Estimates only: a machine-learned model predicted what each named method would give, and no value below is a calculation or measurement. Some random noise has been added.

Turning to Rh (111)/Ti-terminated Ti3SiC2 (0001) with 1.4e15 F atoms per square centimetre between film and substrate (remark: not checked against measurements), the ML-predicted r2SCAN relaxed separation energy per unit area amounts to 0.12 J/m2.
System: SnO2 (101) covered first with 0.59 ML of H and then with Pt (111) (remark: this method failed a lab check: a work of adhesion's change between two substrates); functional: ML-predicted r²SCAN+rVV10; work of separation (relaxed, with the impurity staying on whichever surface gives the lower energy): 1.0 J/m2.
The entry for TiAl (101) in contact with TaN-terminated Ta2N (11-21) across an interface containing 7.8 atoms of Zr per square nanometre (remark: this method has passed no lab check, and failed one on pairs that react) records the ML-predicted r²SCAN+rVV10 impurity-modified work of separation as 3.12 J/m2.
For Rh (111) in contact with OsO2 (101) across an interface containing a sheet density of 1.0e15 Ti atoms per cm² (remark: this method has passed no lab check, and failed one on pairs that react), the relaxed work of separation (impurity left on the energetically preferred surface) at the ML-predicted r²SCAN+rVV10 level of theory is 4.7 J/m2.
For the relaxed separation work (lower of the values for leaving the impurity on the film or on the substrate) of a film of CuAu (101) on TiSi (210) with 8.9e14 atoms/cm² of B at the interface (remark: not checked against measurements), ML-predicted r2SCAN yields 1.86 J/m2.
Checked the ML-predicted r2SCAN relaxed work of separation (cost per unit area of detaching the film, with the impurity on the more favourable face) for Cu (111) on Cu2O (111) with 2/3 ML of H trapped beneath the film (remark: not checked against measurements) and got 0.8 J/m2.
The ML-predicted r2SCAN value of the work of separation for Sr (111) in contact with Al-terminated V2AlC (0001) across an interface containing C at a coverage of 0.86 ML (remark: not checked against measurements) is about 1.31 J/m2.
With ML-predicted r2SCAN, the relaxed work of separation (cost per unit area of detaching the film, with the impurity on the more favourable face) for the Co (0001)-on-Al-terminated LiAlO2 (101) interface carrying 1/2 ML of H (remark: not checked against measurements) is 0.7 J/m2.
In the case of Ni (001) bonded to corundum-type Al2O3 (11-20) with 7.0e14 atoms/cm² of P in between (remark: this method failed a lab check: a work of adhesion's change between two substrates), the relaxed separation work (lower of the values for leaving the impurity on the film or on the substrate) from ML-predicted r²SCAN+rVV10 is 1.0 J/m2.
For the Pb (001)/YF3 (001) interface after the addition of O at 7.7 atoms per nm² (remark: not checked against measurements), the interfacial work of separation (both surfaces relaxed, impurity retained by the one that binds it more strongly) expected from ML-predicted r2SCAN is 0.8 J/m2.
